## Zr₄CaN₂S (P6̄m2)
ML-DFT-r2SCAN results
T_lum (film thickness 10 nm): 32.3 %

## Rh₂CaSi₂ (I4/mmm)
ML-DFT-r2SCAN results
T_lum (film thickness 10 nm): 31.6 %

## Sc2GaCuRu2Pt2 (P-42m)
ML-DFT-r2SCAN results
T_lum (film thickness 10 nm): 24.6 %

## ZnNiCoNb (F4̄3m)
ML-DFT-r2SCAN results
T_lum (film thickness 10 nm): 15.4 %

## ordered Sr₀.₅Ca₀.₅Pt₂ (F4̄3m)
ML-DFT-r2SCAN results
T_lum (film thickness 10 nm): 27.4 %

## Hf12Th8Zr5Si15Ge10 (I4/m)
ML-DFT-r2SCAN results
T_lum (film thickness 10 nm): 23.4 %

## Y₃Al₄In₂Re₂Ge₃Pd (P4/mmm)
ML-DFT-r2SCAN results
T_lum (film thickness 10 nm): 24.0 %

## ZnSr₂Si₂ (C2/m)
ML-DFT-r2SCAN results
T_lum (film thickness 10 nm): 27.6 %